Estimated by a model fitted to DFT

Calculations on the MgS(100)/SrCuAs(10-10) interface with ML-estimated r2SCAN+rVV10 yield an interfacial work of separation of 0.66 J m⁻². With ML-estimated r2SCAN+rVV10, we obtain for the MgI₂(01-11)/SrZn₂P₂(10-11) interface an interfacial work of separation of 0.55 J m⁻². With ML-estimated r2SCAN+rVV10, we obtain for Pnma MoGe2(001) on Fd-3m ZrMo2(111) an interfacial work of separation of 4.16 J m⁻². Calculations on the MoB₂(10-14)/AuSn(0001) interface with ML-estimated r2SCAN+rVV10 yield an interfacial work of separation of 2.21 J m⁻². Calculations on Rh(111) on Ta-ended Ta2N(10−11) (ε-Fe2N structure) with ML-estimated r2SCAN+rVV10 (remark: this method has passed no lab check, and failed one on pairs that react) yield an interfacial work of separation of 5.66 J m⁻². With ML-estimated r2SCAN+rVV10, we obtain for the MgAu(110)/Ta₃B₂(100) interface an interfacial work of separation of 2.79 J m⁻². Calculations on the NaBr(100)/LaSeF(10-14) interface with ML-estimated r2SCAN+rVV10 yield an interfacial work of separation of 0.45 J m⁻². With ML-estimated r2SCAN+rVV10, we obtain for the AlF₃(0001)/KNdTe₂(0001) interface an interfacial work of separation of 0.63 J m⁻². Calculations on the TaSe₃(001)/KHoS₂(0001) interface with ML-estimated r2SCAN+rVV10 (remark: this method failed a lab check: work of separation) yield an interfacial work of separation of 0.34 J m⁻². With ML-estimated r2SCAN+rVV10, we obtain for the TaC(001)–Ir(111) interface (remark: this method has passed no lab check, and failed one on pairs that react) an interfacial work of separation of 3.62 J m⁻². With ML-estimated r2SCAN+rVV10, we obtain for the Bi₂Ru₂O₇(110)/Cu(100) interface an interfacial work of separation of 1.89 J m⁻². Calculations on the Y₅Ge₃(0001)/WN(0001) interface with ML-estimated r2SCAN+rVV10 yield an interfacial work of separation of 4.52 J m⁻². With ML-estimated r2SCAN+rVV10, we obtain for the Re(10-10)/ZnSnF₆(01-12) interface (remark: this method failed a lab check: work of separation) an interfacial work of separation of 0.65 J m⁻². With ML-estimated r2SCAN+rVV10, we obtain for the hexagonal Co(0001)/MgPd(111) interface an interfacial work of separation of 2.83 J m⁻². With ML-estimated r2SCAN+rVV10, we obtain for the Ni₃Si(111)/Yb(111) interface an interfacial work of separation of 2.94 J m⁻². With ML-estimated r2SCAN+rVV10, we obtain for the Ni₃Si(111)/ZrH₂(112) interface an interfacial work of separation of 2.82 J m⁻². Calculations on the NbIr(100)/NaYS₂(0001) interface with ML-estimated r2SCAN+rVV10 (remark: this method failed a lab check: work of separation) yield an interfacial work of separation of 0.96 J m⁻². Calculations on the ScGe(111)/cubic C(110) interface with ML-estimated r2SCAN+rVV10 (remark: this method failed a lab check: work of separation) yield an interfacial work of separation of 2.87 J m⁻². With ML-estimated r2SCAN+rVV10, we obtain for the Li(110)/Pd₂B(010) interface an interfacial work of separation of 2.58 J m⁻². With ML-estimated r2SCAN+rVV10, we obtain for Pc Ag2ZnSiS4(010) on Cmc21 K2Se3(110) an interfacial work of separation of 0.58 J m⁻². With ML-estimated r2SCAN+rVV10, we obtain for I41/amd Sn(100) on I4/mmm SrGa4(103) an interfacial work of separation of 1.11 J m⁻². Calculations on Au(001) on TaB(111) (CrB structure) with ML-estimated r2SCAN+rVV10 (remark: this method has passed no lab check, and failed one on pairs that react) yield an interfacial work of separation of 3.3 J m⁻². With ML-estimated r2SCAN+rVV10, we obtain for the LaSe(100)/cubic ZrO₂(110) interface (remark: this method failed a lab check: work of separation) an interfacial work of separation of 1.24 J m⁻². With ML-estimated r2SCAN+rVV10, we obtain for I4/mmm In(001) on C2/c LuNbO4(22-1) (remark: this method failed a lab check: work of separation) an interfacial work of separation of 0.58 J m⁻².